Estimates, from a fitted model

Columns: ML-estimated fundamental band gap [eV]; ML-estimated Debye characteristic temperature [kelvin]; ML-estimated average atomic volume [Å³]
Mg<sub>0.9</sub>Ba<sub>0.1</sub>O | 6.45 714 10.64
Cu1.97Zn0.98Ge0.09Tl0.651In0.279Se4 | 1.01 230 23.0
Sc0.2Cr1.8Se3 (R-3) | 0.69 289 19.91
CoLa<sub>2</sub>O<sub>6</sub>P | 2.49 427 12.17
ZrS<sub>1.46</sub>Se<sub>0.54</sub> (P-3m1) | 1.54 256 23.3
Ba<sub>6</sub>Os<sub>1.9</sub>Ir<sub>0.1</sub>N<sub>6</sub>O | 0.35 217 21.3
CoK<sub>4</sub>P<sub>2</sub>S<sub>8</sub> | 2.32 233 25.4
Cs<sub>1.9</sub>K<sub>0.1</sub>AgBiBr<sub>6</sub> | 2.14 137 36.2